According to ML-HSE, Pb3AlO3NH2 (space group Cmce, orthorhombic) has an estimated energy gap of 2.66 eV.
At the ML-r²SCAN level, amorphous SiO2/HfO2 with a mixed-oxide dipole layer (75% B, 25% Y) (remark: a learned potential made the glass; this method failed a lab check; the HfO2 is largely crystalline) shows a shift in threshold voltage of -0.229 V.